Every entry in this file is a machine-learned estimate of what the listed functional would return, not a calculated or measured result. Some random noise has been added.

Checked the ML-estimated HSE06 hybrid DFT binding energy (positive if they attract) (between neutral defects) for the Vac(Ce)–Si(Ce) center in ceria (ceric oxide) and got 2.5 eV.
If you need the binding energy Eb for neutral defects (energy cost of separating the pair) for a nearest-neighbor Co_{Ge}–Feᵢ pair in zincblende Si₀.₅Ge₀.₅ (ordered alloy), ML-estimated HSE06 hybrid DFT gives about 2.05 eV.
Our ML-estimated r2SCAN+rVV10 estimate of the relaxed separation work (lower of the values for leaving the impurity on the film or on the substrate) for nickel monoaluminide (110) in contact with molybdenum disilicide (001) (molybdenum disilicide type) across an interface containing a sheet density of 6.5e14 carbon atoms per cm² (remark: this method has passed no lab check, and failed one on pairs that react) is 2.9 J/m².
For the Ag_Te substitutional defect next to one aluminum atom adsorbed on the sheet in 1L molybdenum ditelluride, the binding energy (cost of moving the two defects far apart, all species neutral) expected from ML-estimated HSE06 hybrid DFT is about 1.55 eV.
Result for the zinc-vacancy pair (Zn_{i}–Vac_{In}) in CuAu-I ordered In0.5Ga0.5As (modeled as an ordered alloy), ML-estimated HSE06 hybrid DFT level, Eb for neutral pair from neutral constituents (energy cost of separating the pair): 3.47 eV.
The table lists the ML-estimated r2SCAN meta-GGA segregation energy (energy change on moving the dopant from inside the semiconductor to its most stable interface site) for gallium substituting for Si at an interface site in the strontium monosilicide/silicon(110) stack (remark: an idealized interface) as about -0.56 eV.
At the ML-estimated r2SCAN+rVV10 level, the relaxed work of separation for the rhodium(001)/PtCoO2(01-12) (delafossite type) interface with 4.6 atoms/nm² of carbon (remark: this method has passed no lab check, and failed one on pairs that react) is about 1.9 J/m².
In the ML-estimated r2SCAN+rVV10 description of nickel monoaluminide (110)/nickel monosilicide (111) (MnP type) with a sheet density of 4.4e14 oxygen atoms per cm² between film and substrate (remark: this method has passed no lab check, and failed one on pairs that react), the work of separation is 2.2 J/m².
When a substitutional boron atom at the silicon(111) face beneath a layer of platinum (fcc) (remark: an idealized interface) is treated with ML-estimated r2SCAN meta-GGA, the segregation energy is -0.9 eV.
